Approximate values from a learned model for known or invented materials (not first-principles results):

Q: What does ML-r²SCAN+rVV10 give for amorphous B51Si49 oxynitride with 42% N (remark: a learned potential made the glass)?
A: The ρ is 2.23 g/cm3.

Q: What does ML-r²SCAN+rVV10 give for a-Ti22Si7Te3Zr1.3O66.7 (remark: a learned potential made the glass)?
A: The ρ is 3.72 g/cm3.

Q: What does ML-r²SCAN+rVV10 give for a-SnTaGeSe (atomic ratio Sn:Ta:Ge:Se = 11:6:7:76) (remark: a learned potential made the glass)?
A: The ρ is 4.78 g/cm3.

Task: estimate the ML-DFT (r2SCAN) result for amorphous Ca58Mg42 (remark: a learned potential made the glass).
Answer: ρ 2.05 g/cm3

Task: estimate the ML-r²SCAN+rVV10 result for a-Ta0.63Ti0.37O2.315 (remark: a learned potential made the glass).
Answer: ρ 6.48 g/cm3

Q: What does ML-DFT (r2SCAN) give for ZrFeNb amorphous alloy (atomic ratio Zr:Fe:Nb = 57:38:5) (remark: a learned potential made the glass)?
A: The ρ is 7.02 g/cm3.

Q: What does ML-r²SCAN+rVV10 give for amorphous As9Te75S16 (remark: a learned potential made the glass)?
A: The ρ is 5.26 g/cm3.

Q: What does ML-r²SCAN+rVV10 give for a-Mg14P59Sb27 (remark: a learned potential made the glass)?
A: The ρ is 3.92 g/cm3.